Estimates, from a fitted model

Columns: ML-estimated in-plane lattice constant [Å]; ML-estimated highest phonon frequency [cm-1]; ML-estimated modulus of elasticity [GPa]; ML-estimated Debye temperature [K]
In3Ca9(OH)19Br8 (R-3) is 8.47 2586 48 306
tetragonal HoAgAs₂ (P4/nmm) is 3.978 207 100 257
cubic AgIn₂S₃Br (F4̄3m) is 9.28 342 42 188
cubic Rb₃VS₃.₉₁Se₀.₀₉ (P4̄3m) is 9.11 500 19 174
tetragonal SmFe₀.₉₆Ru₀.₀₄AsO₀.₈₅F₀.₁₅ (P4/nmm) is 3.959 477 120 309
Y3Ge6N11 (P4bm) is 8.71 919 210 526
trigonal NaCsZnS₂ (P3̄m1) is 4.745 331 41 235
Fe2Hg2SeF6 (Fd-3m) is 10.30 489 56 220
cubic Cd₃S₂Cl₂ (I2₁3) is 9.67 324 39 193
tetragonal Sm(GeOs)₂ (I4/mmm) is 4.135 289 170 272
cubic SmPtP (P2₁3) is 4.522 281 130 259
tetragonal Zr₂GaPt₂C (I4̄2d) is 6.75 494 200 285
tetragonal LiZnAlCl₆ (P4₂/mnm) is 7.71 475 25 233
Ti0.04Nb0.96FeGe (F-43m) is 5.806 333 250 410
hexagonal GdP₃Zn₃ (P6₃/mmc) is 4.049 337 110 348
Ca3H12O17S2Si (P63/mmc) is 8.19 3020 49 426